# A fitted model's guesses for real and hypothetical materials (not calculations)

Crystal, Symmetry, Case, Method, Remark, (+/0) defect level above the top of the valence band [eV]
GdYO3, #62, Gd self-interstitial, ML-HSE06, further charges may be stable, 5.0
BaY2N4, Pnma, C on N's site, ML-r2SCAN with HSE06 band edges, further charges may be stable, 0.5